Surrogate-model predictions

corundum (Al2O3), Fe_Al substitutional defect directly beside the Zn_Al substitutional defect / ML-predicted HSE06 (remark: shallow levels aren't counted) / thermodynamic charge transition level (0/-1) from the valence band 1.67 eV
wurtzite AlN, nearest-neighbor pair of a Cl atom at an interstitial site and Ta in place of one Al atom / ML-HSE06 (remark: shallow levels aren't counted) / thermodynamic charge transition level (+1/0) from the valence band 3.96 eV
monoclinic HfO2, nearest-neighbor pair of a Ti atom occupying a Hf site and Nb at a Hf site / estimated HSE06 (remark: shallow levels aren't counted) / 0/-1 level below the conduction band minimum 1.69 eV
β-Ga2O3, complex of the As_Ga substitutional defect and As on the Ga sublattice at nearest-neighbour separation / ML-estimated HSE06 / binding energy (positive if they attract) (As_Ga(0) + As_Ga(+2) → As_Ga–As_Ga(+2)) 0.37 eV
A-type La₂O₃, complex of an O self-interstitial and the vanadium interstitial / ML-predicted HSE (remark: shallow levels aren't counted) / trap level Et − Ev (-/2-) 4.37 eV
rhombohedral LaAlO3, Cl on O's site next to interstitial K / ML-predicted HSE06 / binding energy (Fermi level at mid-gap) 0 eV
germanium, S_Ge-Zn_Ge complex / ML-predicted HSE06 / binding energy at E_F = the valence band's top 1.73 eV
alpha-quartz SiO2 (space group P3221), tin replacing a silicon atom paired with tin replacing a silicon atom / surrogate HSE06 / defect-pair binding energy for Sn_Si(0) + Sn_Si(0) → Sn_Si–Sn_Si(0) -0.15 eV